Learned estimates of DFT results for known or invented materials (not first-principles results)

[ML-r²SCAN+rVV10] Zn₃SnGeTe₅ (R3m): mean electron effective mass = 0.3 m_e
[ML-r²SCAN+rVV10] K2Pt(SH)6 (P-3): mean electron effective mass = 1.1 m_e